Likewise, KRb₂BiCl₆ (potassium rubidium bismuth chloride) possesses an ML-estimated band gap of 3.31 electron-volts.